Neural-network predictions for possibly hypothetical materials.

Q: What does ML-HSE06 + spin-orbit coupling give for the Si₀.₀₉₃₇₅Ge₀.₉₀₆₂₅/In₀.₃₇₅Ga₀.₆₂₅As₀.₅₆₂₅P₀.₄₃₇₅ interface, strained to GaAs (110) (remark: this method failed a lab check)?
A: The hole barrier from the first layer into the second is 0.60 eV.

Q: What does ML-HSE06 + spin-orbit coupling give for the In₀.₅₆₂₅Ga₀.₄₃₇₅As₀.₆₂₅P₀.₃₇₅/GaAs₀.₇₅P₀.₂₅ interface, strained to InP (001) (remark: this method failed a lab check)?
A: The hole barrier from the first layer into the second is -0.23 eV.

Q: What does ML-HSE06 + spin-orbit coupling give for the MgSe₀.₀₆₂₅Te₀.₉₃₇₅/InSb interface, strained to CdTe (110) (remark: this method failed a lab check)?
A: The hole barrier from the first layer into the second is -1.49 eV.

Q: What does ML-HSE06 + spin-orbit coupling give for the In₀.₁₂₅Ga₀.₈₇₅As₀.₁₂₅Sb₀.₈₇₅/In₀.₆₂₅Ga₀.₃₇₅As₀.₈₇₅Sb₀.₁₂₅ interface, strained to InAs (001) (remark: this method failed a lab check)?
A: The hole barrier from the first layer into the second is 0.36 eV.

Task: estimate the ML-HSE06 + spin-orbit coupling result for In0.5Al0.5Sb/In0.3125Al0.25Ga0.4375Sb on GaSb(001) (remark: this method failed a lab check).
Answer: hole barrier from the first layer into the second -0.07 eV

Q: What does ML-HSE06 + spin-orbit coupling give for Cd0.5Mg0.5S0.4375Se0.5625/Al0.125Ga0.875Sb on GaSb(001) (remark: this method failed a lab check)?
A: The hole barrier from the first layer into the second is -1.93 eV.

Task: estimate the ML-HSE06 + spin-orbit coupling result for In0.5Ga0.5As/In0.375Al0.3125Ga0.3125As on In0.5Al0.5As(001) (remark: this method failed a lab check).
Answer: hole barrier from the first layer into the second 0.14 eV

Q: What does ML-HSE06 + spin-orbit coupling give for the InAs₀.₄₃₇₅P₀.₅₆₂₅/AlAs₀.₉₃₇₅Sb₀.₀₆₂₅ interface, strained to GaAs (001) (remark: this method failed a lab check)?
A: The hole barrier from the first layer into the second is 0.40 eV.

Task: estimate the ML-HSE06 + spin-orbit coupling result for the ZnS₀.₁₈₇₅Se₀.₈₁₂₅/Si₀.₁₈₇₅Ge₀.₆₈₇₅Sn₀.₁₂₅ interface, strained to GaAs (001) (remark: this method failed a lab check).
Answer: hole barrier from the first layer into the second -1.67 eV

Task: estimate the ML-HSE06 + spin-orbit coupling result for CdTe/CdS0.3125Te0.6875 on CdTe(110) (remark: this method failed a lab check).
Answer: hole barrier from the first layer into the second 0.09 eV

Task: estimate the ML-HSE06 + spin-orbit coupling result for the Si₀.₆₈₇₅Ge₀.₃₁₂₅/Si₀.₉₆₈₇₅Sn₀.₀₃₁₂₅ interface, strained to Si₀.₅Ge₀.₅ (001) (remark: this method failed a lab check).
Answer: hole barrier from the first layer into the second 0.11 eV

Task: estimate the ML-HSE06 + spin-orbit coupling result for the Al₀.₅₆₂₅Ga₀.₄₃₇₅Sb/In₀.₅Al₀.₄₃₇₅Ga₀.₀₆₂₅As interface, strained to GaSb (110) (remark: this method failed a lab check).
Answer: hole barrier from the first layer into the second 0.49 eV

Task: estimate the ML-HSE06 + spin-orbit coupling result for GaAs/AlP0.4375Sb0.5625 on In0.25Al0.75As(001) (remark: this method failed a lab check).
Answer: hole barrier from the first layer into the second 0.04 eV

Task: estimate the ML-HSE06 + spin-orbit coupling result for the In₀.₅₆₂₅Al₀.₄₃₇₅P/GaAs₀.₆₈₇₅P₀.₃₁₂₅ interface, strained to GaAs (001) (remark: this method failed a lab check).
Answer: hole barrier from the first layer into the second -0.61 eV

Q: What does ML-HSE06 + spin-orbit coupling give for GaAs/ZnS0.125Se0.875 on Zn0.75Cd0.25Se(001) (remark: this method failed a lab check)?
A: The hole barrier from the first layer into the second is 0.92 eV.

Q: What does ML-HSE06 + spin-orbit coupling give for the AlSb/Al₀.₈₇₅Ga₀.₁₂₅Sb interface, strained to InP (001) (remark: this method failed a lab check)?
A: The hole barrier from the first layer into the second is -0.06 eV.

Q: What does ML-HSE06 + spin-orbit coupling give for GaP/In0.3125Ga0.6875As on GaAs(001) (remark: this method failed a lab check)?
A: The hole barrier from the first layer into the second is -0.41 eV.

Task: estimate the ML-HSE06 + spin-orbit coupling result for the In₀.₈₁₂₅Al₀.₁₈₇₅As₀.₅Sb₀.₅/In₀.₃₁₂₅Al₀.₆₈₇₅As₀.₂₅Sb₀.₇₅ interface, strained to GaSb (110) (remark: this method failed a lab check).
Answer: hole barrier from the first layer into the second 0.11 eV

Q: What does ML-HSE06 + spin-orbit coupling give for the Ge/In₀.₃₁₂₅Ga₀.₆₈₇₅As₀.₉₃₇₅P₀.₀₆₂₅ interface, strained to Ge (110) (remark: this method failed a lab check)?
A: The hole barrier from the first layer into the second is 0.43 eV.

Task: estimate the ML-HSE06 + spin-orbit coupling result for the In₀.₁₂₅Ga₀.₈₇₅As/In₀.₂₅Al₀.₇₅P interface, strained to Zn₀.₃₇₅Cd₀.₆₂₅Se (001) (remark: this method failed a lab check).
Answer: hole barrier from the first layer into the second 0.69 eV

Q: What does ML-HSE06 + spin-orbit coupling give for the In₀.₉₃₇₅Ga₀.₀₆₂₅As/In₀.₂₅Ga₀.₇₅As₀.₂₅Sb₀.₇₅ interface, strained to In₀.₃₁₂₅Al₀.₆₈₇₅As (001) (remark: this method failed a lab check)?
A: The hole barrier from the first layer into the second is -0.64 eV.

Q: What does ML-HSE06 + spin-orbit coupling give for the In₀.₁₈₇₅Ga₀.₈₁₂₅Sb/In₀.₇₅Al₀.₀₆₂₅Ga₀.₁₈₇₅As interface, strained to GaSb (001) (remark: this method failed a lab check)?
A: The hole barrier from the first layer into the second is 0.58 eV.

Q: What does ML-HSE06 + spin-orbit coupling give for the InAs₀.₃₁₂₅P₀.₆₈₇₅/InAs₀.₃₇₅P₀.₆₂₅ interface, strained to InP (001) (remark: this method failed a lab check)?
A: The hole barrier from the first layer into the second is -0.04 eV.

Task: estimate the ML-HSE06 + spin-orbit coupling result for the InAs/In₀.₈₁₂₅Ga₀.₁₈₇₅As₀.₄₃₇₅Sb₀.₅₆₂₅ interface, strained to GaSb (001) (remark: this method failed a lab check).
Answer: hole barrier from the first layer into the second -0.49 eV